Output of a DFT surrogate for possibly hypothetical materials (not first-principles results).

crystal & space group & theory & remark & predicted energy gap [eV] \\
\hline
Y5C3P & R3 & ML-HSE06 hybrid DFT & - & 0.8 \\
DySeI & P3m1 & ML-HSE06 hybrid DFT & 4f levels left out & 2.9 \\
Rb6TaN4 & P63mc & ML-HSE06 hybrid DFT & - & 0.0 \\
triclinic Fr$_3$Te$_2$Ir$_3$SO$_{18}$ & P-1 & ML-DD-RSH-CAM with spin-orbit coupling & - & 2.4 \\
triclinic RbAg(O$_2$)$_2$ & P-1 & ML-HSE06 hybrid DFT & - & 2.3 \\
TlBiW2O8 & C2/c & ML-G0W0 with spin-orbit coupling & - & 3.8 \\
AgScSe3 & Cmcm & ML-HSE06 hybrid DFT & - & 0.1 \\
monoclinic Cs$_3$PO$_4$ & P2$_1$/c & ML-HSE06 hybrid DFT & - & 5.4 \\
monoclinic Rb$_2$TlUBr$_6$ & C2/m & ML-HSE06 hybrid DFT & - & 2.7 \\
tetragonal La$_2$Sn$_2$O$_5$ & I-4c2 & ML-HSE06 hybrid DFT & - & 2.1 \\
cubic Sc$_2$Hf$_2$O$_7$ & Fd-3m & ML-DD-r²SCANH with spin-orbit coupling & - & 4.8 \\
cubic NiMnCr$_4$S$_8$ & F-43m & ML-HSE06 hybrid DFT & - & 1.6 \\
orthorhombic ZrSnSiO$_6$ & Cccm & ML-HSE06 hybrid DFT & - & 4.4 \\
triclinic YAl$_7$Si$_{16}$O$_{40}$(O$_2$)$_4$ & P1 & ML-HSE06 hybrid DFT & - & 5.5 \\
monoclinic Nb$_2$VTe$_4$ & C2/m & ML-HSE06 hybrid DFT & - & 0.0 \\
tetragonal Ga$_2$RuSCl$_5$ & I4mm & ML-HSE06 hybrid DFT & - & 1.9 \\